Calculated results with some random noise added

When the first-neighbour pair formed by interstitial O and a single W atom replacing Hf in monoclinic HfO2 is calculated with approximate HSE06, the complex binding energy, W_Hf(+2) + O_i(-2) → W_Hf–O_i(0) is 1.38 eV.
When the first-neighbour pair formed by an empty Mg lattice site and Ti on the Mg sublattice in rock-salt MgO is calculated with approximate HSE06, the ε(+1/0) − E_V is -0.34 eV.
When the La-on-Al substitution directly beside the Ge_Al substitutional defect in alpha-Al2O3 is calculated with approximate HSE06, the E_B (neutral) is 0.19 eV.
We ran approximate HSE06 on the Al_Si-Si_Hf pair in HfSiO4 in I41/amd (remark: Al_Si–Si_Hf can rearrange into a lower defect; the host may rearrange around Al_Si–Si_Hf(+2); the host may rearrange around Si_Hf(+2)) and found that its binding energy associated with Al_Si(0) + Si_Hf(+2) → Al_Si–Si_Hf(+2) is 0.89 eV.
When La_i, q = +3 in SiC in P63mc (4H) is calculated with approximate r2SCAN, the hopping barrier for long-range diffusion (within the (0 0 1) plane) is 2.75 eV.
We ran approximate HSE06 on the H_i defect and interstitial H on neighbouring sites in rhombohedral LaAlO3 in R-3c and found that its binding energy at E_F = the valence band's top is 0.13 eV.
We ran approximate HSE06 on substitutional F on the O site next to one O atom in an interstitial position in β-Ga2O3 (remark: F_O–O_i(0) has rearranged away from the named sites) and found that its binding energy (positive if they attract) (between neutral defects) is 2.05 eV.
We ran approximate HSE06 on the Hf_Si-O_i pair in β-Si3N4 and found that its neutral binding energy is 0.99 eV.
We ran approximate HSE06 on Be on Ga's site next to Be on Ga's site in wurtzite GaN in P63mc and found that its Fermi-level-dependent binding energy at mid-gap is -0.43 eV.
We ran approximate HSE06 on N on the O sublattice and Y at a site normally held by Zr on neighbouring sites in baddeleyite (ZrO2) and found that its +1/-2 thermodynamic level (from VBM) is 2.41 eV.
When N at a site normally held by Se next to the N_Se substitutional defect in zinc-blende ZnSe in F-43m is calculated with approximate HSE06 (remark: the host may rearrange around N_Se–N_Se(+2)), the fixed-charge binding energy (q = +2) is 3.11 eV.
When a complex of P substituting for C and a single Al atom replacing C at nearest-neighbour separation in C in Fd-3m is calculated with approximate HSE06, the ε(+1/0) above the valence band maximum is 0.25 eV.
We ran approximate HSE06 on a single Al atom replacing Zr and Si occupying one Hf site on neighbouring sites in HfZrO4 in Pc (an ordered alloy) (remark: the host may rearrange around Al_Zr–Si_Hf(+1)) and found that its ε(+1/0) − E_V is 0.71 eV.
When a nearest-neighbor pair of a vacant Si site and the N vacancy in orthorhombic Si2N2O is calculated with approximate HSE06 (remark: v_N–v_Si can rearrange into a lower defect), the (+1/0) level measured from the valence band maximum is 1.03 eV.
We ran approximate HSE06 on F on O's site next to Si on Y's site in cubic Y2O3 in Ia-3 and found that its binding energy (positive if they attract) (F_O(+1) + Si_Y(-1) → F_O–Si_Y(0)) is 1.14 eV.
When the Nb_W-O_S complex in 2H-WS2 is calculated with approximate HSE06, the equilibrium binding energy at the conduction band's bottom is -0.09 eV.
When As on the Si site beside an Al atom occupying a Si site in alpha-quartz SiO2 in P3221 is calculated with approximate HSE06, the binding energy for all-neutral constituents is 4.63 eV.
When a Be vacancy beside Li on the Be site in wurtzite BeO is calculated with approximate HSE06 (remark: Li_Be–v_Be can rearrange into a lower defect), the energy of the -1/-2 transition above the valence band top is 2.52 eV.
When the 1NN complex of the Sr-on-La substitution with one Al atom in place of a host La atom in hexagonal La2O3 is calculated with approximate HSE06, the binding energy of the complex formed via Al_La(+1) + Sr_La(-1) → Al_La–Sr_La(0) is -0.07 eV.
When the Zr-on-Al substitution in the first coordination shell of Ga on the Al sublattice in wurtzite AlN in P63mc is calculated with approximate HSE06, the complex binding energy with E_F at mid-gap is 0.19 eV.
We ran approximate HSE06 on Hf on the Ge site next to an Y atom occupying a Ge site in quartz-type GeO2 (remark: the host may rearrange around Hf_Ge–Y_Ge(+2); Y_Ge can rearrange into a lower defect; the host may rearrange around Y_Ge(+2); a lower state of Y_Ge(+2) may be missing) and found that its binding energy associated with Hf_Ge(0) + Y_Ge(+2) → Hf_Ge–Y_Ge(+2) is 0.59 eV.
We ran approximate r2SCAN on Ga on Ru moving with a neighbouring V_Ru in hcp Ru and found that its activation energy for migration (in all three dimensions) is 2.31 eV.
When interstitially diffusing Br in the +1 charge state in MoS2 (bulk 2H) is calculated with approximate r2SCAN (remark: The test that the top is a first-order saddle didn't settle), the kinetic barrier to long-range diffusion (within the (0 0 1) plane) is 0.47 eV.
We ran approximate r2SCAN on the interstitial Ta atom [+1] in germanium (unpaired electrons: 2) and found that its hopping barrier for long-range diffusion (in all three dimensions) is 1.08 eV.
When C on Si's site next to interstitial Cl in diamond cubic Si is calculated with approximate HSE06, the energy released by the reaction C_Si(0) + Cl_i(+1) → C_Si–Cl_i(+1) is 0.76 eV.
When Cl on O's site next to a vacancy of Cu in cuprite Cu2O is calculated with approximate HSE06, the fixed-charge binding energy (q = -1) is 1.26 eV.
We ran approximate HSE06 on nitrogen on the oxygen site next to a hydrogen atom at an interstitial site in cassiterite (SnO2) and found that its stabilization energy of the pair in N_O(+1) + H_i(+1) → N_O–H_i(+2) is 0.45 eV.
We ran approximate HSE06 on the first-neighbour pair formed by the N_P substitutional defect and the P vacancy in zinc-blende InP and found that its E(+3/+1) − E_VBM is -0.14 eV.
We ran approximate r2SCAN on Co migration by the interstitial mechanism in Y3Al5O12 in Ia-3d (garnet, charge +3, unpaired electrons: 4) and found that its migration barrier (in all three dimensions) is 0.5 eV.
When a nearest-neighbor pair of Si in place of one Sc atom and F on the O site in bixbyite Sc2O3 is calculated with approximate HSE06, the binding energy of the pair in charge state 0 is 0.87 eV.
We ran approximate HSE06 on the Sc-on-Ti substitution with a vacancy left by a missing Sr atom as its nearest neighbour in tetragonal SrTiO3 in I4/mcm (remark: sensitive to the host's soft mode; the perfect host can distort, which the reference lacks) and found that its complex binding energy with E_F at mid-gap is -0.45 eV.
When Ru_Ta bound to a nearest-neighbour Ta vacancy in TaN (WC-type) is calculated with approximate r2SCAN (remark: 2 of the search's elastic bands or relaxations gave no result, which could hide a lower path), the activation energy for migration (within the (0 0 1) plane) is 3.69 eV.